Machine-learning estimates, not calculations

4H-SiC (P63mc), nearest-neighbor pair of a H atom at an interstitial site and Bi in place of one Si atom / estimated HSE06 / defect-pair binding energy for Bi_Si(-1) + H_i(-1) → Bi_Si–H_i(-2): -0.08 eV
HfO2 (Pca21), nearest-neighbour pair of a single B atom replacing Hf and the Cu-on-Hf substitution / ML-HSE06 / charge-conserving binding energy for B_Hf(-1) + Cu_Hf(-2) → B_Hf–Cu_Hf(-3): 0.47 eV